Surrogate-model predictions

estimated r2SCAN+rVV10 predicts that F-43m InP(110) on a P213 ZrOS(110) substrate has a work of separation of 1.31 J/m².
estimated r2SCAN+rVV10 predicts that La(001) on HfSi(210) (FeB structure) (remark: this method has passed no lab check, and failed one on pairs that react) has a work of separation of 2.4 J/m².